Surrogate-model predictions for possibly hypothetical materials

We ran ML-r2SCAN+rVV10 on a (10-2) slab of Mg$_3$GaN$_3$ (space group P2$_1$/c) and found that its IP is 3.85 eV.

We ran ML-r2SCAN+rVV10 on a (0001) slab of Ac$_3$Sc$_3$Mo$_2$Se$_{10}$S$_3$ (space group P312) and found that its IP is 5.40 eV.

We ran ML-r2SCAN+rVV10 on a (010) slab of C$_4$H$_{10}$N$_{12}$O$_2$ (space group Cc) and found that its IP is 6.32 eV.

When a (203) slab of PmScSiO$_5$ (space group P2$_1$2$_1$2$_1$) is calculated with ML-DFT-r2SCAN (remark: 4f levels left out), the IP is 6.45 eV.